All results below come from a machine-learned surrogate that estimates what the named method would give; none is a calculation or measurement. Some random noise has been added.

Result for a F_{Ge}-Mo_{Ge} pair in germanium, ML-estimated DFT-HSE06 level, binding energy (positive if they attract) (between neutral defects): about 2.1 eV.
System: a layer of Sn(100) on a substrate of W-terminated CuAl2-structured W2B(001) with B at 6.5 atoms per nm² sandwiched between them (remark: not checked against measurements); functional: ML-estimated DFT-r2SCAN; work of separation (relaxed, with the impurity staying on whichever surface gives the lower energy): 1.94 J/m^2.
The ML-estimated DFT-r2SCAN result for the dopant segregation energy of the Zr_i defect at the buried interface of Sc3Si5 (AlB2 type with ordered vacancies)-covered SiGe(110) (remark: an idealized interface) is -2.41 eV.
The table lists the ML-estimated DFT-HSE06 binding energy (positive if they attract) (between neutral defects) for Mg on Si's site next to Sn on Si's site in zinc-blende SiGe (F-43m, an ordered alloy) as about 0.06 eV.
The work of separation after relaxation for the Fe(110)-on-Hf-terminated orthorhombic perovskite-structured SrHfO3(010) interface carrying N at an areal density of 6.0 nm^-2 (remark: this method failed a lab check: a work of adhesion's change between two substrates), according to ML-estimated r2SCAN+rVV10, is 1.60 J/m^2.
[ML-estimated DFT-HSE06] The Eb (positive = bound) for neutral pair from neutral constituents for a Sb-for-C substitution complexed with a Cu-for-Si substitution in 4H-CSi (P63mc, no. 186) is about 4.2 eV.
